Estimates, from a fitted model

# ML-estimated thermal conductivity [W/(m K)]; ML-estimated volume per atom [Å³]; ML-estimated modulus of rigidity [GPa]; ML-estimated highest phonon frequency [meV]; ML-estimated hardness [gigapascals]
B2Yb2Lu2Si6O21, 4.56 11.68 71 157 11.9
SiPt6O8, 8.7 11.76 64 101 10.3
Bi0.97Tl0.03, 7.5 33.8 12.1 12.5 0.275
HfZnN, 22.7 13.08 100 66.3 8.7
Sr5Ga2Sb6, 1.09 32.3 22.8 24.6 2.51
Cs4Br2O, 0.51 41.1 5.9 29.4 0.73
La1.04Ba0.96NiO4, 3.26 14.07 56 78.8 6.8
BaTiTeO6, 3.29 14.86 41.4 93.9 4.86
SiPt5Ni, 20.8 14.29 76 40.2 3.98
Cs2AgGaF6, 0.91 17.63 17.5 65.6 2.09
Ta2PbS6, 1.89 21.6 25.6 52.8 2.15
SrCr2Pt3S10, 2.63 19.84 25.6 52.9 3.08
Cs8Fe4IrO12, 1.36 20.7 16.3 89.4 3.35
Sb3Ta, 10.5 23.6 64 26.0 4.00
Mn0.94Cd0.06S2.16H0.32, 1.91 18.91 21.6 135 2.70
TmSiHgAsP2, 1.65 21.5 37.6 58.5 5.2
In0.63Ga0.37P, 14.3 23.4 39.6 44.7 5.9
AlSbPd, 20.4 19.81 35.5 30.8 4.86
GeZnSe2 (Pnma), 3.64 23.7 19.4 33.2 1.47
GdFe4S12 (Im-3), 4.05 17.09 53 58.3 5.2
Sr(OAg)Br, 1.62 22.3 18.4 54.4 1.45
Ni3Nb3Sb4, 5.0 18.37 60 36.5 6.3
CsNa3LuAgS4, 0.77 24.7 18.1 39.7 1.76
BaIn2SiS6, 0.77 24.3 19.9 67.4 3.54